Throughout this document, values are a machine-learned model's estimates of what the named functional would produce, not calculations or measurements. Some random noise has been added.

The predicted interfacial segregation energy (energy at the preferred interface site, taking the semiconductor interior as zero) for a single Cr interstitial at the interface that Si(001) forms with Nb3Ge (remark: an idealized interface), using surrogate r2SCAN, is about -1.82 eV.
Based on surrogate r2SCAN, the segregation energy (energy change on moving the dopant from inside the semiconductor to its most stable interface site) for Zn at an interstitial site at the junction of Ta5Si3 (relaxed from COD 1528331) and Si(111) (remark: an idealized interface) is estimated at -1.3 eV.
Density functional theory with surrogate HSE06 puts the binding energy (cost of moving the two defects far apart, all species neutral) for the V_W defect and Zn on the W sublattice side by side in bulk 2H-WSe2 at about 0.2 eV.
For the first-neighbour pair formed by a single Sc interstitial and the C interstitial in zinc-blende GaAs, the surrogate HSE06 pair binding strength (energy by which the neutral pair lies below its separate neutral constituents) is 2.50 eV.
The binding energy (drop in energy from two distant neutral defects to one neutral pair) for La on the Ge sublattice adjacent to Ni substituting for Si in SiGe (F-43m), according to surrogate HSE06, is 1.8 eV.
Surrogate HSE06 | an extra Pt atom between lattice sites as a nearest neighbour of the Sb_As substitutional defect in InGaAs2 (P-4m2) (remark: all defects neutral) | pair binding energy | 0.59 eV
Estimated separation energy per unit area (after relaxation, impurity kept on the side that minimizes the energy) for CrB-type NbB(111) covered first with a sheet density of 8.1e14 Cr atoms per cm² and then with RuAl(110) (remark: not checked against measurements) (surrogate r2SCAN): 4.16 J/m².
Based on surrogate r2SCAN, the work of adhesion (energy per area to part the interface into relaxed surfaces, leaving the impurity where the energy is lower) for an interface holding Mn at a coverage of 1/3 ML between V(110) and Zr-ended Zr2SnC(0001) (211 MAX structure) (remark: not checked against measurements) is estimated at 3.7 J/m2.
Evaluating the energy of segregation (dopant at the optimal interface site minus dopant in the semiconductor) for a single Se atom replacing Si at the buried interface of IrGa-covered SiGe(110) (remark: an idealized interface) with surrogate r2SCAN gives about -1.8 eV.
This section concerns a single Si2V defect in Ge after capturing a single Mn interstitial (remark: all defects neutral), whose stepwise interstitial binding energy in surrogate HSE06 is 4.2 eV.
In this work, the interfacial work of separation for the Ru(0001)/Ti-ended tetragonal perovskite-type PbTiO3(100) interface with 0.55 ML of F (remark: this method failed a lab check: a work of adhesion's change between two substrates) at the surrogate r2SCAN+rVV10 level is about 1.3 J/m2.
Entry for a complex of one vacancy and one C and three Bi on adjoining lattice sites in germanium (remark: all defects neutral): surrogate HSE06 total cluster binding energy = 5.18 eV.
Within surrogate r2SCAN, the impurity-modified work of separation for the Re(0001)/Hf-ended orthorhombic perovskite-type SrHfO3(010) boundary decorated with 3.0 Al atoms per square nanometre (remark: not checked against measurements) comes to 1.54 J/m2.
The value we adopt for the surrogate r2SCAN interfacial dopant segregation energy of the Nb_i defect sitting between the Fe3Si film and the Si(111) surface (remark: an idealized interface) is about -3.8 eV.
The surrogate r2SCAN+rVV10 functional places the interfacial work of separation (both surfaces relaxed, impurity retained by the one that binds it more strongly) for Ru(0001) bonded to CrB-type TaB(111) with O at 8.2 atoms per nm² in between (remark: this method has passed no lab check, and failed one on pairs that react) at 1.2 J/m².
The surrogate HSE06 prediction for the neutral-pair binding energy (positive when the pair is more stable than its separate neutral parts) of the Zr_Si substitutional defect with a vacancy as its nearest neighbour in Si is 3.1 eV.
Method: surrogate HSE06; property: defect binding energy (pair and separate parts all uncharged, positive means bound); structure: the 1NN complex of the As_O substitutional defect with interstitial O in θ-Al2O3; value: 2.3 eV.
The relaxed adhesion energy (work per area to split the interface, minimized over which surface keeps the impurity) obtained with surrogate r2SCAN+rVV10 for an interface holding S at a coverage of 2/3 ML between Na(110) and B-ended MoB2(0001) (rhombohedral MoB2 structure) (remark: this method has passed no lab check, and failed one on pairs that react) is about 1.14 J/m2.
